GeRu3O8 (Immm), (010) surface / an ML model of the study of adsorption in HSE06 (starting from r²SCAN's structures) / H adsorption energy (HSE06): -1.27 eV
KRhTe2 (P-3m1) / ML-r²SCAN+rVV10 / ΔHf: -0.72 eV/atom